Task: estimate the ML-hybrid DFT (HSE06) result for Na6Cd3Bi2O5F8 in P2/m.
Answer: predicted band-gap energy 2.87 eV

Task: estimate the ML-r2SCAN, from the Fermi surface result for AcMnOTe2 in C2/m.
Answer: average plasma frequency 1.87 eV

Task: estimate the ML-DFT (r2SCAN) result for B26C7N14Si53 glass (ρ = 2.080 g/cm³) (remark: a learned potential made the glass).
Answer: static k value 16.0

Task: estimate the ML-DFT (r2SCAN) result for glassy Co66P22Zr12 (remark: a learned potential made the glass).
Answer: ΔE_f -0.33 eV/atom

Q: What does ML-DFT (r2SCAN) give for largely disordered Lu3W on an amorphous ZrO2 substrate (remark: a learned potential made the glass)?
A: The work of separation W_sep without relaxation is 5.17 J m-2.

Q: What does ML-DFT (r2SCAN) give for NbNi5Pd in I4/m?
A: The bare plasma frequency ω_pl is 3.17 eV.

Task: estimate the ML-r2SCAN with HSE06 band edges result for interstitial Zn in ZnSiO3 in R-3 (remark: further charges may be stable).
Answer: ε(+1/0) − E_v 5.33 eV

Task: estimate the ML-DFT (r2SCAN) result for the CdV2O(PO4)2(1 0 1) surface in Pnma.
Answer: VBM depth below vacuum 4.89 eV

Task: estimate the ML-hybrid DFT (HSE06) result for SnNbO3F in P21/c.
Answer: predicted band-gap energy 3.09 eV

Q: What does ML-DFT (r2SCAN) give for Ti7VGa8Cu4 in P-62m?
A: The bare plasma frequency ω_pl is 1.95 eV.

Task: estimate the ML-r2SCAN+rVV10 with HSE06 band edges result for the W(110)/bismite-structured Bi2O3(010) interface.
Answer: barrier height Φ_Bn 1.04 eV

Q: What does ML-r2SCAN+rVV10 give for SiH7N3O4S in P21/c?
A: The electron effective mass m* is 0.58 mₑ.

Task: estimate the ML-DFT (r2SCAN) result for Ac2FeGaO6 in Fm-3m.
Answer: bulk modulus K 188 GPa

Q: What does ML-r2SCAN with HSE06 band edges give for a F-for-S substitution in AgBiSCl2 in Cmcm (growth conditions giving the lowest defect formation energy) (remark: further charges may be stable)?
A: The formation energy (E_F = E_g/2) is 0.72 eV.

Task: estimate the ML-r2SCAN, quasi-harmonic to first order result for MgV4C5 in Immm.
Answer: r²SCAN orientation-averaged coefficient of linear thermal expansion at 300 K 8.2 ×10⁻⁶ K⁻¹

Q: What does ML-r2SCAN with hybrid band edges give for amorphous Hf0.6Sc0.4O1.8/4H-SiC (remark: a learned potential made the glass; this method failed a lab check)?
A: The conduction band offset (Hf0.6Sc0.4O1.8 relative to 4H-SiC) is 0.77 eV.